Machine-learning estimates:

[ML-DFT (r2SCAN)] Cd2RuDy2 in I4/mmm: ρ(300 K) = 14.4 micro-ohm cm
[ML-DFT (r2SCAN)] Ga3MgY4 in P4/mmm: ρ(300 K) = 50 micro-ohm cm
[ML-DFT-PBEsol] Y7ThSi16C16 in P4mm: ρ(300 K) = 26.2 micro-ohm cm
[ML-DFT (r2SCAN)] AlGaSr2 in Amm2: ρ(300 K) = 66 micro-ohm cm
[ML-PBEsol with spin–orbit coupling] YHf2CuNi3 in R3m: ρ(300 K) = 54 micro-ohm cm
[ML-DFT (r2SCAN)] Zr2P in P-3m1: ρ(300 K) = 46.1 micro-ohm cm
[ML-DFT (r2SCAN)] La2CuAu3Sn4 in I4/mmm: ρ(300 K) = 29.2 micro-ohm cm
[ML-DFT (r2SCAN)] InZn3 in P4/mmm: ρ(300 K) = 7.5 micro-ohm cm
[ML-DFT (r2SCAN)] Au5In5ScTb2Ba in Pm: ρ(300 K) = 43.2 micro-ohm cm
[ML-DFT (r2SCAN)] Ga5Pd7 in C2/m: ρ(300 K) = 22.0 micro-ohm cm
[ML-DFT (r2SCAN)] Bi3Fe2Te2 in R-3m: ρ(300 K) = 97 micro-ohm cm
[ML-DFT (r2SCAN)] CoLaGe in I41md: ρ(300 K) = 151 micro-ohm cm
[ML-PBEsol with spin–orbit coupling] RhFe8Nb3 in I-4m2: ρ(300 K) = 74 micro-ohm cm
[ML-DFT (r2SCAN)] AgNiSi in Cmcm: ρ(300 K) = 10.4 micro-ohm cm
[ML-PBEsol with spin–orbit coupling] BaSr5Ca6Sb3Pt3 in Cmmm: ρ(300 K) = 72 micro-ohm cm
[ML-PBEsol with spin–orbit coupling] IrBaSi in P213: ρ(300 K) = 66 micro-ohm cm